{"compound": "crystalline WYC2 on amorphous HfSiO4", "method": "ML-r²SCAN", "remark": "a learned potential made the glass; this method failed a lab check", "effective work function of the metal on the dielectric [eV]": 4.07}